{"formula": "La2NiPd3P4", "sg": "P-4m2", "xc": "ML-DFT (r2SCAN)", "ε2 at 3 eV excluding the intraband (Drude) term": 11.5}
{"formula": "Hf8Mg3Fe8Si4Ni4", "sg": "P-3", "xc": "ML-DFT (r2SCAN)", "avg. Im ε_inter for λ from 800 to 2500 nm": 39.2}
{"formula": "La3Zn2Ir10", "sg": "Cmme", "xc": "ML-DFT (r2SCAN)", "density of states at the Fermi level with spin-orbit coupling [per eV per atom]": 0.75}
{"formula": "Y3CrO6", "sg": "Cmc21", "xc": "ML-DFT (r2SCAN)", "phonon free energy Fph(1000 K) [meV atom⁻¹]": -220}
{"formula": "Ir7Si", "sg": "Fm-3m", "xc": "ML-DFT (r2SCAN)", "total magnetic moment per atom [μB/atom]": 0.000}
{"formula": "CsUH4I7", "sg": "P2_1/c", "xc": "ML-r²SCAN+rVV10", "electron density-of-states effective mass [m0]": 12.6}
{"formula": "CaAlTaO5", "sg": "C2/c", "case": "W_Ta defect, optimal growth conditions for forming the defect", "xc": "ML-r²SCAN with HSE06 band edges", "remark": "further charges may be stable", "defect formation energy at the valence band maximum (q = -1) [eV]": 5.61}
{"formula": "Cs7Ba3Cd3Cl23", "sg": "Imm2", "xc": "ML-r²SCAN+rVV10 shifted to the HSE06 gap", "coefficient of direct absorption for 589 nm light [per μm]": 1.4}
{"formula": "Zn5PdAu2", "sg": "Pbam", "xc": "ML-DFT (r2SCAN)", "optical reflectivity R at 450 nm [%]": 61.7}
{"formula": "Hg2BF6", "sg": "C2/m", "xc": "ML-r²SCAN+rVV10", "elastic stiffness C11 [GPa]": 63}
{"formula": "Zn2NiZrO6", "sg": "R-3", "xc": "ML-r²SCAN+U", "specific heat at constant volume at 298 K [J/(g K)]": 0.509}
{"formula": "TlEr2Cu3S5", "sg": "Cmcm", "xc": "ML-DFT (r2SCAN)", "mh* (∥ c) [m0]": 1.81}